Estimated by a model fitted to DFT

4H-CSi, Ga-on-Si substitution complexed with a W-on-C substitution by ML-estimated HSE06 hybrid DFT (remark: shallow levels aren't counted) => charge-state transition level (0/+) referenced to the VBM 2.34 eV
monoclinic HfO2, Sc-on-Hf substitution complexed with a Te-on-O substitution by ML-estimated HSE06 hybrid DFT => E_b (> 0 is attractive) for Sc(Hf)^{-} + Te(O)^{4+} → (Sc(Hf)-Te(O))^{3+} 1.82 eV